Neural-network predictions for real and hypothetical materials (not first-principles results)

Within ML-HSE06 hybrid DFT, In at the Cd position in CdO<sub>4</sub>Se [Cmcm] (remark: further charges may be stable) is found to have a (0/-1) defect level above the top of the valence band of 3.23 eV.